# Output of a DFT surrogate

When the (001) surface of NbCo7 (I4/mmm) is calculated with ML-r2SCAN meta-GGA, the r²SCAN ΔE_ads(H) is -0.65 eV. We ran ML-RPBE on the (10-1) surface plane of Bi3SbTe6 (#8) and found that its adsorption energy of atomic hydrogen at the GGA-RPBE level is 0.78 eV. When the (10-11) surface plane of MnCu3Sn4 (#164) is calculated with ML-RPBE, the RPBE Ead(CO) is -0.71 eV. When the (201) surface plane of Gd2Rh2Li (#127) is calculated with ML-r2SCAN meta-GGA, the r²SCAN ΔE_ads(Cl) is -2.65 eV. When the (001) surface of V7HfSi16 (F222) is calculated with ML-RPBE, the adsorption energy of atomic nitrogen at the GGA-RPBE level is -1.20 eV. We ran an ML model of the study of adsorption in HSE06+D4 (starting from r²SCAN's structures) on the (10-1) surface of Ru4O3 (P2/m) and found that its fluorine adsorption energy E_ads at the HSE06-D4 level is -0.33 eV. When the (001) surface plane of Zr4VN4 (#87) is calculated with ML-r2SCAN meta-GGA, the r²SCAN ΔE_ads(H) is -0.65 eV. We ran ML-r2SCAN meta-GGA on the (103) surface of TiSi (P4/nmm) and found that its r²SCAN adsorption energy of NH3 is -0.99 eV. When the (114) surface plane of BiV2Ga4 (#139) is calculated with ML-r2SCAN meta-GGA, the r²SCAN ΔE_ads(N) is -0.98 eV. We ran ML-RPBE on the (0001) surface plane of Na2Pt2In (#166) and found that its adsorption energy of atomic chlorine at the GGA-RPBE level is -1.48 eV. We ran ML-RPBE on the (21-30) surface plane of CaS (#194) and found that its RPBE Ead(OH) is 0.48 eV. We ran ML-RPBE on the (101) surface plane of Sc2GaSn (#11) and found that its RPBE Ead(OH) is -1.59 eV. We ran an ML model of the study of adsorption in HSE06 (starting from r²SCAN's structures) on the (010) surface plane of ZnAlAsS (#29) and found that its HSE06-calculated sulfur adsorption energy ΔE_S is 0.85 eV. We ran an ML model of the study of adsorption in HSE06 (starting from r²SCAN's structures) on the (130) surface of Ti3CuS (Cmcm) and found that its HSE06-calculated oxygen adsorption energy ΔE_O is -2.88 eV. We ran ML-r2SCAN meta-GGA on the (001) surface plane of Tb4Ni3Si (#25) and found that its r²SCAN ΔE_ads(Cl) is -2.88 eV. When the (110) surface of NbFe4Si2 (P42/mnm) is calculated with ML-r2SCAN meta-GGA, the r²SCAN ΔE_ads(H) is -0.82 eV.